Rough figures, taken from calculations and perturbed at random.

In this work, the association energy for Ge_Al′ + Ti_Al′ → (Ge_Al–Ti_Al)′′ (energy released on pairing) for germanium at the aluminum position neighboring titanium at the aluminum position (Ge_Al–Ti_Al) in w-aluminum nitride at the approximate PBE0 level is about 0.88 eV.
Estimated energy of the lowest-lying structure found with net charge +3 and pair distance 3.61 Å, referenced to the closest pair for antisite carbon on the silicon sublattice neighboring chlorine at the carbon position (C_Si–Cl_C) in 4H-silicon carbide (remark: C_Si–Cl_C can rearrange into a lower defect) (approximate DFT (r2SCAN)): about 1.52 eV.
For a system consisting of monolayer ZrS2 on HfTe2, the approximate r2SCAN+rVV10 unrelaxed W_sep is 0.0 J m⁻².
Entry for silicon at the hafnium position (Si_Hf) in polar orthorhombic hafnium dioxide (Pca21): approximate DFT (r2SCAN) trap level Et − Ev (0/-1) = 4.3 eV.
For nitrogen at the oxygen position neighboring antisite zinc on the gallium sublattice (N_O–Zn_Ga) in InGaZnO4 (IGZO) (P2/m, modeled as an ordered alloy), the trap level Et − Ev (-1/-2) at the approximate DFT (r2SCAN) level of theory is 1.9 eV.
The entry for Pt migration by the interstitial mechanism in Si2N2O (Cmc21, orthorhombic, charge 0) records the approximate DFT (r2SCAN) upper bound on the migration barrier in the (1 0 0) plane as about 3.56 eV.
Based on approximate hybrid DFT (HSE06), the association energy for C_O•••• + Ti_Al• → (C_O–Ti_Al)••••• (energy released on pairing) for carbon at the oxygen position neighboring titanium at the aluminum position (C_O–Ti_Al) in α-aluminium oxide (remark: C_O–Ti_Al(+5) may not be converged; C_O(+4) may not be converged) is estimated at about -1.6 eV.
Note on boron interstitial migration in monoclinic hafnium dioxide (+3 charge state): migration barrier ΔEm in all three dimensions (upper limit) with approximate DFT (r2SCAN) is 3.55 eV.
Approximate hybrid DFT (HSE06) puts the trap level Et − Ev (-2/-3) for beryllium at the gallium position neighboring a gallium vacancy (Be_Ga–V_Ga) in gallium antimonide-I at 0.57 eV.
If you need the hole Schottky barrier for the cubic rhodium (111)/rhombohedral aluminum fluoride (0001) interface (remark: this method failed a lab check: a barrier's change between two metals on one substrate), approximate r2SCAN+rVV10 with HSE06 band edges gives about 6.58 eV.
At the approximate DFT (r2SCAN) level, the rigid work of separation for crystalline MgNb on amorphous HfSiO4 with 7 O/nm² between them (remark: a learned potential made the glass) is 1.61 J m⁻².
Going by approximate PBE0, the trap level Et − Ev (+1/0) for lanthanum at the hafnium position neighboring silicon at the hafnium position (La_Hf–Si_Hf) in HfO2 (hafnium dioxide) (Pca21) (remark: the host may rearrange around La_Hf–Si_Hf(+1)) should be about 1.06 eV.
Applied to oxygen at the sulfur position neighboring rhenium at the tungsten position (O_S–Re_W) in tungstenite (tungsten disulphide) (P63/mmc) (remark: the donor level of Re_W is probably too deep), approximate hybrid DFT (HSE06) gives the association energy for Fermi level at the conduction band minimum (energy released on pairing) as -0.08 eV.
Method: approximate hybrid DFT (HSE06); property: trap depth Ec − Et (+1/0); structure: Ti on Hf's site next to a vacancy of Hf in HfSiO4 (I41/amd) (remark: the host may rearrange around Ti_Hf–v_Hf(+1)); value: about 6.52 eV.
Property: work of separation; system: the cubic gold (111)/cubic gallium phosphide (111)B interface (remark: this method failed a lab check: work of separation); approximate r2SCAN+rVV10 value: 1.8 J m⁻².
The approximate r2SCAN+rVV10 with HSE06 band edges result for the conduction band offset Ec(Cu2ZnGeS4) − Ec(ZrO2) of I-42m Cu2ZnGeS4(001) on Pca21 ZrO2(100) is 0.00 eV.
